Machine-learning estimates for known or invented materials.

Calculations on amorphous Zr25Sn11Ge51As13 (at.%) with ML-r²SCAN (remark: a learned potential made the glass) yield a zero-frequency dielectric constant of 23.8.
Calculations on amorphous (SnO2)0.67(WO3)0.21(SiO2)0.12 with ML-r²SCAN (remark: a learned potential made the glass) yield a zero-frequency dielectric constant of 12.5.
Calculations on amorphous Nb8Ag4Te21Se67 (at.%) with ML-r²SCAN (remark: a learned potential made the glass) yield a zero-frequency dielectric constant of 19.7.
Calculations on amorphous Al28Te72 (at.%) with ML-r²SCAN (remark: a learned potential made the glass) yield a zero-frequency dielectric constant of 16.4.
With ML-r²SCAN, we obtain for amorphous (GeO2)0.75(MgO)0.25 (remark: a learned potential made the glass) a zero-frequency dielectric constant of 8.0.
With ML-r²SCAN, we obtain for amorphous Si0.4Hf0.27B0.22La0.11O0.88N0.637 (remark: a learned potential made the glass) a zero-frequency dielectric constant of 12.0.
With ML-r²SCAN, we obtain for amorphous Zr82N18 oxynitride with 50% N (remark: a learned potential made the glass) a zero-frequency dielectric constant of 29.5.
With ML-r²SCAN, we obtain for amorphous (La2O3)0.613(ZrO2)0.387 (remark: a learned potential made the glass) a zero-frequency dielectric constant of 26.1.
Calculations on amorphous (In2O3)0.6(Al2O3)0.305(ZnO)0.095 with ML-r²SCAN (remark: a learned potential made the glass) yield a zero-frequency dielectric constant of 13.6.
With ML-r²SCAN, we obtain for amorphous (SiO2)0.824(La2O3)0.176 (remark: a learned potential made the glass) a zero-frequency dielectric constant of 9.3.
Calculations on amorphous (HfO2)0.547(Al2O3)0.117(SiO2)0.168(TiO2)0.168 with ML-r²SCAN (remark: a learned potential made the glass) yield a zero-frequency dielectric constant of 14.6.
Calculations on amorphous (SiO2)0.691(TiO2)0.16(B2O3)0.064(GeO2)0.085 with ML-r²SCAN (remark: a learned potential made the glass) yield a zero-frequency dielectric constant of 4.76.
With ML-r²SCAN, we obtain for amorphous (MgO)0.913(Al2O3)0.087 (remark: a learned potential made the glass) a zero-frequency dielectric constant of 9.7.
With ML-r²SCAN, we obtain for amorphous Ga10Ge67Se23 (at.%) (remark: a learned potential made the glass) a zero-frequency dielectric constant of 20.6.
With ML-r²SCAN, we obtain for amorphous (In2O3)0.429(MgO)0.443(WO3)0.129 (remark: a learned potential made the glass) a zero-frequency dielectric constant of 15.7.
With ML-r²SCAN, we obtain for amorphous Ag33P35Te32 (at.%) (remark: a learned potential made the glass) a zero-frequency dielectric constant of 27.6.
With ML-r²SCAN, we obtain for amorphous (SiO2)0.582(B2O3)0.22(Li2O)0.199 (remark: a learned potential made the glass) a zero-frequency dielectric constant of 4.99.
With ML-r²SCAN, we obtain for amorphous (In2O3)0.77(PbO)0.124(WO3)0.106 (remark: a learned potential made the glass) a zero-frequency dielectric constant of 18.0.
Calculations on amorphous (SiO2)0.698(ZrO2)0.26(P2O5)0.042 with ML-r²SCAN (remark: a learned potential made the glass) yield a zero-frequency dielectric constant of 6.12.
Calculations on amorphous (Ta2O5)0.271(Al2O3)0.233(HfO2)0.391(ZrO2)0.105 with ML-r²SCAN (remark: a learned potential made the glass) yield a zero-frequency dielectric constant of 15.6.
Calculations on amorphous (SiO2)0.98(Y2O3)0.02 with ML-r²SCAN (remark: a learned potential made the glass) yield a zero-frequency dielectric constant of 4.13.
Calculations on amorphous (ZrO2)0.947(Sc2O3)0.053 with ML-r²SCAN (remark: a learned potential made the glass) yield a zero-frequency dielectric constant of 23.9.
Calculations on amorphous (Ga2O3)0.685(In2O3)0.12(ZnO)0.148(Al2O3)0.046 with ML-r²SCAN (remark: a learned potential made the glass) yield a zero-frequency dielectric constant of 11.8.
With ML-r²SCAN, we obtain for amorphous Si0.63Ti0.37O1.455N0.364 (remark: a learned potential made the glass) a zero-frequency dielectric constant of 9.3.